Predictions of a model fitted to DFT for possibly hypothetical materials (not calculations):

Calculations on anti-anatase-structured Mo2N(100) covered by TiAl(101) with ML-r2SCAN+rVV10 (remark: this method failed a lab check) yield an ideal work of separation of 3.79 J/m². With ML-r2SCAN+rVV10, we obtain for Li-terminated γ-LiAlO2-structured LiAlO2(101) covered by W(110) (remark: this method failed a lab check) an ideal work of separation of 1.10 J/m². Calculations on scheelite-structured SrMoO4(001) covered by Pb(111) with ML-r2SCAN+rVV10 (remark: this method failed a lab check) yield an ideal work of separation of 0.34 J/m². Calculations on Al2O3(100) (β-gallia type) covered by Tl(0001) with ML-r2SCAN+rVV10 (remark: this method failed a lab check) yield an ideal work of separation of 0.38 J/m². With ML-r2SCAN+rVV10, we obtain for TiO2-terminated cubic perovskite-structured BaTiO3(001) covered by Mo(110) (remark: this method failed a lab check) an ideal work of separation of 2.52 J/m². With ML-r2SCAN+rVV10, we obtain for Hf-terminated orthorhombic perovskite-structured SrHfO3(101) covered by Mg(0001) (remark: this method failed a lab check) an ideal work of separation of 0.94 J/m². Calculations on Ce(001) on C(111) (diamond structure) with ML-r2SCAN+rVV10 (remark: this method failed a lab check) yield an ideal work of separation of 2.38 J/m². Calculations on rock salt-structured HfN(001) covered by TiAl(101) with ML-r2SCAN+rVV10 (remark: this method failed a lab check) yield an ideal work of separation of 2.71 J/m². With ML-r2SCAN+rVV10, we obtain for Sn-terminated 211 MAX-structured Ti2SnC(0001) covered by Ag(001) (remark: this method failed a lab check) an ideal work of separation of 1.91 J/m². With ML-r2SCAN+rVV10, we obtain for V-terminated A15-structured V3Si(001) covered by In(101) (remark: this method failed a lab check) an ideal work of separation of 2.49 J/m². Calculations on Cu3Au(111) on TaB(101) (CrB structure) with ML-r2SCAN+rVV10 (remark: this method failed a lab check) yield an ideal work of separation of 3.36 J/m². Calculations on anti-rutile-structured Ti2N(110) covered by RuAl(110) with ML-r2SCAN+rVV10 (remark: this method failed a lab check) yield an ideal work of separation of 3.69 J/m². Calculations on wolframite-structured InTaO4(010) covered by Bi(0001) with ML-r2SCAN+rVV10 (remark: this method failed a lab check) yield an ideal work of separation of 0.48 J/m². With ML-r2SCAN+rVV10, we obtain for fluorite-structured NiSi2(110) covered by AgMg(110) (remark: this method failed a lab check) an ideal work of separation of 2.06 J/m². Calculations on lithium niobate-structured LiTaO3(11−20) covered by K(110) with ML-r2SCAN+rVV10 (remark: this method failed a lab check) yield an ideal work of separation of 0.67 J/m². Calculations on Ti-terminated 211 MAX-structured Ti2SnC(0001) covered by Mg(0001) with ML-r2SCAN+rVV10 (remark: this method failed a lab check) yield an ideal work of separation of 2.68 J/m².